Machine-learning estimates, not calculations

ML-estimated HSE run on wurtzite GaN (P63mc), Nb on Ga's site next to interstitial Ni (remark: shallow levels aren't counted) finished: transition level below conduction band (+2/+1) = 1.27 eV
ML-HSE run on A-La₂O₃, complex formed by a La monovacancy and a C-for-La substitution (remark: shallow levels aren't counted) finished: transition level below conduction band (+1/0) = 4.17 eV
estimated HSE run on beta-Ga₂O₃ (C2/m, No. 12), complex formed by the Mn interstitial and a S-for-O substitution (remark: shallow levels aren't counted) finished: transition level below conduction band (+1/0) = 0.58 eV
ML-HSE run on polar orthorhombic HfO₂ (Pca2₁, No. 29), complex formed by a Mn-for-Hf substitution and a C-for-O substitution (remark: shallow levels aren't counted) finished: transition level below conduction band (+4/+3) = 3.61 eV
estimated HSE run on zinc-blende SiGe, complex formed by the Ni interstitial and an Ag-for-Si substitution, ordered mixed crystal (remark: shallow levels aren't counted) finished: transition level below conduction band (+1/0) = 0.97 eV
ML-HSE run on cubic diamond (C), complex formed by the Cu interstitial and Zn at a substitutional site (remark: shallow levels aren't counted) finished: transition level below conduction band (+1/0) = 4.4 eV
ML-HSE run on alpha-quartz GeO2 (P3121), P on Ge's site next to S on O's site (remark: shallow levels aren't counted) finished: transition level below conduction band (+3/+1) = 4.74 eV
ML-predicted HSE run on 4H-SiC, complex formed by a Mg-for-Si substitution and a Li-for-C substitution (remark: shallow levels aren't counted) finished: transition level below conduction band (0/-1) = 1.62 eV
ML-estimated HSE run on monoclinic ZrO₂ (P2₁/c, No. 14), complex formed by the Cu interstitial and a K-for-Zr substitution (remark: shallow levels aren't counted) finished: transition level below conduction band (+1/0) = 3.95 eV
ML-estimated HSE run on diamond cubic Si, complex formed by the N interstitial and the Co interstitial (remark: shallow levels aren't counted) finished: transition level below conduction band (+1/0) = 0.95 eV
ML-HSE run on α-Al₂O₃, complex formed by an Al monovacancy and an Ag-for-Al substitution (remark: shallow levels aren't counted) finished: transition level below conduction band (-3/-4) = 5.44 eV
ML-predicted HSE run on zinc-blende ZnS (F-43m), Al on Zn's site next to interstitial N (remark: shallow levels aren't counted) finished: transition level below conduction band (+1/0) = 2.67 eV
ML-HSE run on rutile SnO2 (P42/mnm), Hf on Sn's site next to Hf on Sn's site (remark: shallow levels aren't counted) finished: transition level below conduction band (+1/0) = 2.51 eV
estimated HSE run on rhombohedral LaAlO3 (R-3c), Fe on Al's site next to interstitial Cl (remark: shallow levels aren't counted) finished: transition level below conduction band (+1/0) = 3.41 eV
ML-predicted HSE run on zinc-blende AlAs (F-43m, No. 216), complex formed by a Zr-for-Al substitution and a P-for-Al substitution (remark: shallow levels aren't counted) finished: transition level below conduction band (0/-1) = 0.07 eV
ML-predicted HSE run on β-Si₃N₄ (P6₃/m, No. 176), complex formed by the Cr interstitial and a Zr-for-Si substitution (remark: shallow levels aren't counted) finished: transition level below conduction band (0/-1) = 1.6 eV
surrogate HSE run on wurtzite ZnO (P63mc), Cd on Zn's site next to interstitial Ni (remark: shallow levels aren't counted) finished: transition level below conduction band (+1/0) = 0.29 eV
ML-estimated HSE run on c-In₂O₃, complex formed by the F interstitial and an As-for-In substitution (remark: shallow levels aren't counted) finished: transition level below conduction band (+2/+1) = 2.31 eV
ML-estimated HSE run on HfSiO4 (I41/amd), Nb on Si's site next to interstitial O (remark: shallow levels aren't counted) finished: transition level below conduction band (+2/+1) = 6.84 eV
ML-HSE run on wurtzite AlN (P63mc), Li on Al's site next to Se on N's site (remark: shallow levels aren't counted) finished: transition level below conduction band (+2/+1) = 4.46 eV
ML-estimated HSE run on 2H-WSe₂ (P6₃/mmc, No. 194), complex formed by a Sb-for-W substitution and a P-for-Se substitution (remark: shallow levels aren't counted) finished: transition level below conduction band (0/-1) = 1.23 eV
ML-estimated HSE run on ZnTe (F-43m), Sn on Zn's site next to interstitial C (remark: shallow levels aren't counted) finished: transition level below conduction band (0/-2) = 0.46 eV
ML-estimated HSE run on quartz (SiO₂) (P3₂21, No. 154), complex formed by an O monovacancy and an Ag-for-Si substitution (remark: shallow levels aren't counted) finished: transition level below conduction band (-1/-2) = 2.86 eV